Machine-learning estimates, not calculations

Q: What does ML-estimated HSE06 give for a vacancy of Si next to interstitial Co in 4H-SiC?
A: The charge-conserving binding energy for v_Si(-3) + Co_i(0) → v_Si–Co_i(-3) is 3.77 eV.

Q: What does ML-HSE06 give for substitutional B on the Zr site in the first coordination shell of a single N atom replacing O in monoclinic ZrO2?
A: The association energy for B_Zr(0) + N_O(+4) → B_Zr–N_O(+4) is 3.75 eV.

Task: estimate the ML-HSE06 result for P at a site normally held by Si and C substituting for Si side by side in silicon (remark: shallow levels aren't counted).
Answer: E(+1/0) − E_VBM 0.66 eV

Task: estimate the estimated HSE06 result for the Se_O-Ti_Hf complex in monoclinic HfO2 (remark: shallow levels aren't counted).
Answer: E_C − ε(-1/-2) 0.47 eV